Estimated by a model fitted to DFT

orthorhombic hafnium oxide HfO2 (Pca21), F on the O site next to La on the Hf site (FO–LaHf) by ML-estimated DFT-HSE06 (remark: shallow levels aren't counted) => transition level above valence band (+2/+1) 0.42 eV